Estimates for ideal, clean interfaces

Task: estimate the ML-estimated r²SCAN+rVV10 result for a cubic Pd (100)/SnSe (100) [Pnma] stack (remark: this method failed a lab check: work of separation).
Answer: work of separation 2.02 J/m2

Task: estimate the ML-estimated r²SCAN+rVV10 result for a cubic V3Sb (111)/monoclinic CuAl (001) stack.
Answer: work of separation 3.33 J/m2

Task: estimate the ML-estimated r²SCAN+rVV10 result for a cubic LaRu2 (111)/orthorhombic BaPd (010) stack.
Answer: work of separation 1.49 J/m2

Task: estimate the ML-estimated r²SCAN+rVV10 result for Cmcm TiSi2(021) on R3m GeTe(11-20) (remark: this method failed a lab check: work of separation).
Answer: work of separation 1.01 J/m2

Q: What does ML-estimated r²SCAN+rVV10 give for the interface between Ce (001) and Sc2Si2O7 (110) (thortveitite structure) (remark: this method failed a lab check: a work of adhesion's change between two substrates)?
A: The work of separation is 1.3 J/m2.

Task: estimate the ML-estimated r²SCAN+rVV10 result for a tetragonal CaCrO4 (100)/hexagonal LiO (10-10) stack.
Answer: work of separation 0.4 J/m2

Task: estimate the ML-estimated r²SCAN+rVV10 result for a cubic BaNbO3 (100)/monoclinic LiTa3O8 (110) stack (remark: this method failed a lab check: work of separation).
Answer: work of separation 1.21 J/m2

Task: estimate the ML-estimated r²SCAN+rVV10 result for a tetragonal Sn (100)/rhombohedral AlF3 (10-11) stack (remark: this method failed a lab check: work of separation).
Answer: work of separation 0.25 J/m2

Task: estimate the ML-estimated r²SCAN+rVV10 result for a monoclinic LuTaO4 (010)/monoclinic PbTi3O7 (001) stack.
Answer: work of separation 1 J/m2

Q: What does ML-estimated r²SCAN+rVV10 give for P63/mmc Hf(10-11) on Pnma BaCl2(001) (remark: this method failed a lab check: work of separation)?
A: The work of separation is 0.87 J/m2.

Task: estimate the ML-estimated r²SCAN+rVV10 result for a cubic Rh2P (111)/cubic Co (110) stack.
Answer: work of separation 3.82 J/m2

Q: What does ML-estimated r²SCAN+rVV10 give for a cubic ZrRu (100)/monoclinic Y2Si2O7 (010) stack (remark: this method failed a lab check: work of separation)?
A: The work of separation is 1.74 J/m2.

Task: estimate the ML-estimated r²SCAN+rVV10 result for a rhombohedral Sb (0001)/rhombohedral MgTiO3 (0001) stack (remark: this method failed a lab check: work of separation).
Answer: work of separation 0.36 J/m2

Task: estimate the ML-estimated r²SCAN+rVV10 result for a hexagonal Nd (0001)/rhombohedral B6P (10-11) stack (remark: this method failed a lab check: work of separation).
Answer: work of separation 3.51 J/m2

Task: estimate the ML-estimated r²SCAN+rVV10 result for a cubic Ag (110)/tetragonal Ta3B2 (100) stack.
Answer: work of separation 2.69 J/m2

Q: What does ML-estimated r²SCAN+rVV10 give for a cubic Co2MnAl (110)/cubic HoS (100) stack?
A: The work of separation is 2.12 J/m2.

Task: estimate the ML-estimated r²SCAN+rVV10 result for a tetragonal MnPt (110)/monoclinic LaNbO4 (010) stack (remark: this method failed a lab check: work of separation).
Answer: work of separation 1.27 J/m2

Task: estimate the ML-estimated r²SCAN+rVV10 result for a tetragonal Ba2ZnN2 (101)/tetragonal MgF2 (100) stack.
Answer: work of separation 0.32 J/m2

Task: estimate the ML-estimated r²SCAN+rVV10 result for a monoclinic CuAl (001)/tetragonal CoGa3 (100) stack.
Answer: work of separation 2.7 J/m2

Task: estimate the ML-estimated r²SCAN+rVV10 result for a cubic BaSnO3 (110)/tetragonal CaHI (001) stack.
Answer: work of separation 0.32 J/m2

Q: What does ML-estimated r²SCAN+rVV10 give for an orthorhombic LaInO3 (100)/rhombohedral NaInSe2 (11-20) stack?
A: The work of separation is 1.32 J/m2.

Task: estimate the ML-estimated r²SCAN+rVV10 result for a cubic Co2MnSn (111)/tetragonal Hf2Si (211) stack.
Answer: work of separation 4.45 J/m2

Task: estimate the ML-estimated r²SCAN+rVV10 result for a cubic Au (110)/hexagonal K3Sb (10-10) stack (remark: this method failed a lab check: work of separation).
Answer: work of separation 1.26 J/m2

Q: What does ML-estimated r²SCAN+rVV10 give for a tetragonal BaTiO3 (100)/trigonal SrZn2P2 (0001) stack?
A: The work of separation is 0.93 J/m2.